Estimated by a model fitted to DFT

estimated r²SCAN+rVV10 predicts that cubic LaSn3(111) deposited on L21 Co2MnAl(111) has a work of separation W_sep of 2.87 J/m².

estimated r²SCAN+rVV10 gives cubic YB12(111) deposited on rhombohedral Bi(0001) a work of separation W_sep of 1.09 J/m².

estimated r²SCAN+rVV10 predicts that Fm-3m ThSe(100) on Imma SiB3(010) (remark: this method failed a lab check: work of separation) has a work of separation W_sep of 2.02 J/m².

estimated r²SCAN+rVV10 gives the CuPd(110)/MoB2(01−12) interface (remark: this method has passed no lab check, and failed one on pairs that react) a work of separation W_sep of 3.49 J/m².

estimated r²SCAN+rVV10 gives hexagonal NbAu2(10-11) deposited on orthorhombic ZrGe2(010) a work of separation W_sep of 3.1 J/m².

estimated r²SCAN+rVV10 predicts that cubic HfRu(111) deposited on cubic HoTl(111) has a work of separation W_sep of 3.47 J/m².

estimated r²SCAN+rVV10 gives P4/mmm FePd(101) on I41md NbAs(001) a work of separation W_sep of 3.84 J/m².

estimated r²SCAN+rVV10 predicts that tetragonal ZnGeP2(100) deposited on orthorhombic CaTiO3(010) has a work of separation W_sep of 1.09 J/m².

estimated r²SCAN+rVV10 predicts that tetragonal BaTe2(112) deposited on monoclinic HfO2(10-1) has a work of separation W_sep of 1.03 J/m².

estimated r²SCAN+rVV10 gives tetragonal SrS2(112) deposited on monoclinic As2S3(010) a work of separation W_sep of 0.51 J/m².

estimated r²SCAN+rVV10 gives the Ti(0001)/baddeleyite-structured ZrO2(001) interface (remark: this method failed a lab check: a work of adhesion's change between two substrates) a work of separation W_sep of 3.09 J/m².

estimated r²SCAN+rVV10 predicts that orthorhombic Fe3Al2Si4(001) deposited on trigonal HfS2(0001) (remark: this method failed a lab check: work of separation) has a work of separation W_sep of 1.29 J/m².